Estimates only: a machine-learned model predicted what each named method would give, and no value below is a calculation or measurement. Some random noise has been added.

If ML-estimated HSE06 is used for a defect pair of a Te dopant on a S site and a Li interstitial defect in molybdenite (molybdenum(IV) sulfide) (No. 194), the resulting binding energy (neutral defects, positive = bound) is about 0.1 eV.
Modelling In on Ti's site next to interstitial Nb in anatase TiO2 (I41/amd) with ML-estimated HSE06, one finds that the binding energy of the complex (energy cost of separating the pair) for neutral defects is 3.83 eV.
When interstitial Li at the LaCu$_2$/Si (001) interface (remark: an idealized interface) is treated with ML-estimated r2SCAN, the dopant segregation energy (positive if the dopant prefers the semiconductor interior to every interface site) is -0.4 eV.
For the segregation energy per dopant atom for a single Al interstitial at the Si (001) face beneath a layer of amorphous Lu$_{0.8}$Ti$_{0.2}$O$_{1.6}$ (remark: an idealized interface; a learned potential made the glass), the ML-estimated r2SCAN value is -2.7 eV.
For an overlayer of Cr (110) on VSi-terminated V$_3$Si (001) with C at 13.0 atoms per nm² at the buried interface (remark: this method has passed no lab check, and failed one on pairs that react), the relaxed film-substrate work of separation at the ML-estimated r²SCAN+rVV10 level of theory is 4.2 J/m².
For reference, the ML-estimated HSE06 complex binding energy (neutral pair from neutral constituents, positive if bound) for the complex formed by an iron-on-boron substitution and a lithium interstitial defect in h-boron nitride (P63/mmc) is 2.03 eV.
The E_b (energy released on pairing) for neutral defects for a substitutional bismuth dopant next to a molybdenum interstitial defect (Bi_{C}–Moᵢ) in diamond (carbon), according to ML-estimated HSE06, is about 0.6 eV.
Evaluating the bulk-to-interface segregation energy for substitutional S on the Ge site at the interface between amorphous Ho$_{0.7}$Si$_{0.3}$O$_{1.41}$N$_{0.16}$ and Ge (001) (remark: an idealized interface; a learned potential made the glass) with ML-estimated r2SCAN gives -1.61 eV.
